Estimates, from a fitted model

# ML-estimated lattice parameter a [Å]; ML-estimated Debye temperature Θ_D [K]; ML-estimated thermal conductivity [W/(cm K)]; ML-estimated energy of formation [eV per atom]
YbRhSb (P63mc, no. 186) | 6.10 215 0.073 -1.0
La1.95Sr0.05CuO4 (I4/mmm, no. 139) | 3.93 408 0.041 -3.0
Sc4Mn2AlCu (R-3m) | 5.24 382 0.15 -0.29
GdC4Sn6 (I-42m, no. 121) | 6.13 279 0.11 0.20
Ca0.4La1.05Cr0.2Sr1.35Cu3O7.1 (P4/mmm, no. 123) | 3.92 426 0.028 -2.1
K5Ge2Ir (P63/mmc, no. 194) | 8.1 156 0.011 -0.19
Sr5As3BrO12 (P63/m, no. 176) | 10.3 368 0.017 -2.6
Nb0.77Hf0.23As (I41md, no. 109) | 3.53 412 0.080 -0.8
CoF6NaSr (P42/mnm, no. 136) | 6.26 332 0.019 -3.0
TmP (Fm-3m, no. 225) | 5.59 344 0.10 -1.7
Co2Sb2Zn2O9 (P3c1, no. 158) | 5.76 464 0.047 -1.6
HgPt3 (I4/mmm, no. 139) | 3.83 200 0.42 -0.02
Cs2OsCl6 (Fm-3m, no. 225) | 10.5 125 0.0073 -1.5
Nb0.5Ta0.5BO4 (I41/amd, no. 141) | 6.3 726 0.14 -2.9
Mn0.68Sr0.32Al2O4 (Fd-3m, no. 227) | 9.1 663 0.042 -3.2
LuPt6 (Pm-3m, no. 221) | 4.69 252 0.28 -0.53